Estimates for ideal, clean interfaces

Calculations on Pm-3m BaZrO3(100) on F-43m CdSe(110) with surrogate r²SCAN+rVV10 yield a W$_{sep}$ of 0.66 J/m2.

With surrogate r²SCAN+rVV10, we obtain for a film of cubic gallium arsenide (111)B on cubic gallium phosphide (111)A a W$_{sep}$ of 2.57 J/m2.

Calculations on a film of cubic scandium dodecaboride (111) on cubic aluminum(111) with surrogate r²SCAN+rVV10 yield a W$_{sep}$ of 3.49 J/m2.

With surrogate r²SCAN+rVV10, we obtain for a film of hexagonal yttrium diboride (10-11) on orthorhombic V$_3$B$_4$(001) a W$_{sep}$ of 3.83 J/m2.

With surrogate r²SCAN+rVV10, we obtain for CuAu(101)/Ta-terminated tungsten carbide-type tantalum nitride (0001) (remark: this method has passed no lab check, and failed one on pairs that react) a W$_{sep}$ of 4.3 J/m2.

With surrogate r²SCAN+rVV10, we obtain for a film of hexagonal AuSn(10-10) on cubic TiRu(111) a W$_{sep}$ of 3.46 J/m2.

Calculations on a film of rhombohedral CaMgC$_2$O$_6$(10-11) on monoclinic ditellurium pentoxide (001) with surrogate r²SCAN+rVV10 yield a W$_{sep}$ of 0.55 J/m2.

Calculations on a film of orthorhombic Li$_2$PdO$_2$(001) on tetragonal zinc indium selenide (100) with surrogate r²SCAN+rVV10 yield a W$_{sep}$ of 0.28 J/m2.

Calculations on a film of tetragonal molybdenum monoboride (001) on hexagonal tungsten carbide (10-10) with surrogate r²SCAN+rVV10 yield a W$_{sep}$ of 4.94 J/m2.

Calculations on a film of trigonal CaZn$_2$P$_2$(0001) on tetragonal platinum(II) sulfide (100) with surrogate r²SCAN+rVV10 yield a W$_{sep}$ of 1.45 J/m2.

With surrogate r²SCAN+rVV10, we obtain for a film of rhombohedral diyttrium carbide (0001) on rhombohedral RbHoO$_2$(0001) (remark: this method failed a lab check: work of separation) a W$_{sep}$ of 0.24 J/m2.

With surrogate r²SCAN+rVV10, we obtain for a film of cubic Pd$_3$Sn(111) on rhombohedral MgB$_9$N(0001) (remark: this method failed a lab check: work of separation) a W$_{sep}$ of 3.48 J/m2.

Calculations on a film of tetragonal NbPd$_3$(112) on gallium selenide (0001) (P6$_3$/mmc) with surrogate r²SCAN+rVV10 (remark: this method failed a lab check: work of separation) yield a W$_{sep}$ of 0.97 J/m2.

With surrogate r²SCAN+rVV10, we obtain for a film of cubic rhodium silicide (110) on cubic palladium(111) a W$_{sep}$ of 3.87 J/m2.

Calculations on a film of cubic calcium oxide (100) on rhombohedral boron suboxide (01-12) with surrogate r²SCAN+rVV10 yield a W$_{sep}$ of 1.08 J/m2.

With surrogate r²SCAN+rVV10, we obtain for a film of cubic Co$_2$MnGe(110) on orthorhombic zinc germanium nitride (010) (remark: this method failed a lab check: work of separation) a W$_{sep}$ of 2.32 J/m2.